Properties predicted by machine learning for known or invented materials (not first-principles results)

When InP/GaAs0.4375Sb0.5625 on InAs(001) is calculated with ML-HSE06+SOC (remark: this method failed a lab check), the VBM of InP relative to GaAs0.4375Sb0.5625 is -0.7 eV.
We ran ML-r2SCAN meta-GGA on the crystalline TaZrN2/a-Al2O3 interface (remark: a learned potential made the glass; this method failed a lab check) and found that its effective work function is 4.5 eV.
When GeC6As2H18F4(111) (P21/c, No. 14) is calculated with ML-r²SCAN+rVV10, the surface energy per unit area is 0.1 J/m².
When amorphous SiO2/HfO2 with a mixed-oxide dipole layer (75% Gd, 25% V) is calculated with ML-r2SCAN meta-GGA (remark: a learned potential made the glass; this method failed a lab check; the HfO2 is largely crystalline), the shift in threshold voltage is -0.34 V.
We ran an ML model of a dielectric-dependent hybrid+SOC on YScO3/AgNbO3 on KTaO3(001) (remark: this method failed a lab check) and found that its CBM of AgNbO3 relative to YScO3 is -3.5 eV.
We ran ML-HSE06 hybrid DFT on PbYInCl6 (lead yttrium indium chloride) (P-31c, No. 163) and found that its predicted bandgap energy is 4.2 eV.
When the Ce-Ag-Sn compound CeAgSn (P63mc, No. 186) is calculated with ML-r2SCAN meta-GGA, the shear modulus μ is 40 GPa.
When the crystalline Ca3AlC4/a-Al2O3 interface, with 4.5 O/nm² at the interface is calculated with ML-r2SCAN meta-GGA (remark: a learned potential made the glass), the unrelaxed W_sep is 2.5 J/m².